At the ML-DFT (r2SCAN) level, cubic Nb$_{3}$Ni$_{6}$Te$_{4}$S$_{8}$ (space group Fd$\bar{3}$m) shows a formation energy of -0.6 eV per atom.
According to ML-r²SCAN+U, Tl2SrO4 (space group Ima2) has a formation energy of -1.5 eV per atom.
According to ML-DFT (r2SCAN), tetragonal Nd$_{8}$Sc$_{4}$Si$_{7}$B (space group P4/mbm) has a formation energy of -0.7 eV per atom.
At the ML-r²SCAN+U level, triclinic SrLa$_{2}$MnO$_{6}$ (space group P$\bar{1}$) shows a formation energy of -3.1 eV per atom.
At the ML-r²SCAN+U level, trigonal PdF$_{3}$ (space group P3$_{1}$12) shows a formation energy of -1.4 eV per atom.
At the ML-DFT (r2SCAN) level, orthorhombic Mn$_{2}$GaV$_{2}$Se$_{8}$ (space group Imm2) shows a formation energy of -0.8 eV per atom.
According to ML-r²SCAN+D4, monoclinic Cr$_{2}$Sb$_{3}$ (space group C2/m) has a formation energy of 0.0 eV per atom.
According to ML-r²SCAN+rVV10, monoclinic Y$_{3}$Ga$_{4}$Ge$_{2}$ (space group C2/m) has a formation energy of -0.8 eV per atom.
According to ML-DFT (r2SCAN), monoclinic Ba$_{4}$Ca$_{2}$MnCr$_{3}$Rh$_{16}$ (space group Pm) has a formation energy of -0.2 eV per atom.
At the ML-DFT (r2SCAN) level, tetragonal DyMg$_{3}$Fe$_{8}$Ge$_{8}$ (space group P4mm) shows a formation energy of -0.2 eV per atom.
At the ML-r²SCAN+rVV10 level, rhombohedral Mg$_{2}$Cr$_{3}$VTe$_{8}$ (space group R$\bar{3}$m) shows a formation energy of -0.6 eV per atom.
At the ML-DFT (r2SCAN) level, orthorhombic LiTlPaS$_{3}$ (space group Cmcm) shows a formation energy of -1.5 eV per atom.
At the ML-DFT (r2SCAN) level, orthorhombic ZrNAg$_{4}$ (space group Pmmm) shows a formation energy of -0.3 eV per atom.
At the ML-DFT (r2SCAN) level, orthorhombic Y$_{4}$InAl$_{3}$ (space group Pmm2) shows a formation energy of -0.5 eV per atom.
At the ML-DFT (r2SCAN) level, trigonal Ge$_{2}$As$_{2}$O$_{7}$ (space group P3) shows a formation energy of -1.5 eV per atom.
According to ML-r²SCAN+rVV10, Ca2Gd5Te7S4 (space group Pmmn) has a formation energy of -1.8 eV per atom.
According to ML-DFT (r2SCAN), triclinic YBiAlRhO$_{6}$ (space group P$\bar{1}$) has a formation energy of -2.3 eV per atom.
According to ML-r²SCAN+rVV10, monoclinic NaLiY$_{2}$Te$_{4}$ (space group P2/m) has a formation energy of -1.5 eV per atom.
According to ML-DFT (r2SCAN), monoclinic BaNi$_{3}$Se$_{4}$ (space group Pc) has a formation energy of -0.8 eV per atom.
At the ML-DFT (r2SCAN) level, tetragonal Cr$_{3}$Pt$_{12}$Cu (space group P4/mmm) shows a formation energy of -0.3 eV per atom.
At the ML-DFT (r2SCAN) level, triclinic Sm$_{2}$O(SO$_{4}$)$_{2}$ (space group P$\bar{1}$) shows a formation energy of -2.5 eV per atom.
At the ML-DFT (r2SCAN) level, orthorhombic Y$_{25}$Al$_{6}$Co$_{10}$Cu$_{2}$ (space group Immm) shows a formation energy of -0.2 eV per atom.
According to ML-DFT (r2SCAN), triclinic Fe$_{7}$TaW$_{12}$O$_{48}$ (space group P1) has a formation energy of -2.2 eV per atom.
According to ML-DFT (r2SCAN), triclinic MnPt$_{3}$Ge (space group P$\bar{1}$) has a formation energy of -0.5 eV per atom.